Estimates, from a fitted model

The ML-estimated bandgap of Na<sub>2</sub>ZnSnSe<sub>4</sub> is roughly 2.30 eV.
The ML-estimated bandgap shown by Li<sub>2</sub>As<sub>2</sub>GeSe<sub>6</sub> is 1.40 electron volts.